crystal & symmetry & system & method & remark & result \\
\hline
amorphous La56Si32Ta12 oxynitride with 34% N & - & - & ML-HSE06 hybrid DFT & a learned potential made the glass & predicted gap with tail states 3.9 eV \\
tetragonal PbV$_{2}$Ta & P4/mmm & - & ML-r2SCAN meta-GGA & - & bulk modulus 117 GPa \\
orthorhombic AgCa$_{2}$LiAs$_{2}$ & Amm2 & Ni$_{Ca}$ & ML-HSE06 hybrid DFT & further charges may be stable & transition level above valence band (0/-1) 0.2 eV \\
amorphous SiO2/HfO2 with an oxide layer of Sr, at 10.9×10¹⁴ cations/cm² & - & - & ML-r2SCAN meta-GGA & a learned potential made the glass; this method failed a lab check; the HfO2 is largely crystalline & threshold shift -1.15 V \\
rhombohedral BeMg$_{3}$Si$_{2}$P$_{8}$ & R3 & - & ML-r2SCAN meta-GGA & - & mean linear thermal expansion at 300 K 5 ppm/K \\
MgAs$_{4}$(100) on hexagonal MoS$_{2}$(0001) & - & - & ML-r²SCAN+rVV10 with HSE06 band edges & - & valence offset (film less substrate) 0.7 eV \\
Sb(0001)/Sr-terminated SrZrO$_{3}$(101) (orthorhombic perovskite type) interface & - & - & ML-r²SCAN+rVV10 & this method failed a lab check & work of separation 0.4 J/m² \\
monoclinic Ca$_{2}$Si$_{3}$O$_{8}$ & C2/m & O$_{i}$ & ML-r²SCAN with HSE06 band edges & further charges may be stable & transition level above valence band (+1/0) 1.2 eV \\